ML estimates for materials that may not exist (not calculations):

When the Zr-W compound Zr2W3 in #43 is calculated with ML-r2SCAN, the least unscreened plasma energy over polarisations is 3.1 eV. When tantalum niobium carbide (Ta2NbC2) in #166 is calculated with ML-r2SCAN, the volume is 13 Å³ per atom. We ran ML-r²SCAN+rVV10 on Ag2Ga2Te3S in C2 (at 300 K) and found that its frequency below which heat is carried (90%) is 85 cm-1. We ran ML-r2SCAN on SrTlFe4AuF12 in Imm2 and found that its elastic constant (C33) is 109 GPa.